Neural-network predictions for possibly hypothetical materials (not first-principles results)

cubic CsIr (P-43n), at 300 K; ML-r2SCAN; phonon frequency below which 90% of the heat is carried: 66.6 cm^-1